crystal; symmetry; theory; volume per atom [Å³ per atom]
trigonal Ba8 Ga1 Ge1 In1 Rh1; #164; ML-r2SCAN; 45.0
monoclinic Ba1 O32 Sn7 W8; #5; ML-r2SCAN; 14.7
monoclinic Cs1 Cu2 O8 P2 Rb1; #14; ML-r2SCAN+rVV10; 14.8
La3S2; R-3m; ML-r2SCAN; 30.0
rhombohedral Cu1 Hg1 Lu1 Te4 Zn1; #160; ML-r2SCAN+rVV10; 29.5
rhombohedral C3 Nb4 Sb2; #166; ML-r2SCAN+rVV10; 15.4
tetragonal Cl2 F2 K2 Zn1; #139; ML-r2SCAN; 19.7
triclinic Br2 H18 O10 Sn18; #2; ML-r2SCAN+rVV10; 17.7
triclinic Ba1 F12 Sn3; #2; ML-r2SCAN; 15.9
Y2ReB6; Pbcn; ML-r2SCAN; 11.0
monoclinic Ga2 Pd1 Sr2; #12; ML-r2SCAN; 26.5
tetragonal Ag1 Hf2 In1; #123; ML-r2SCAN; 20.3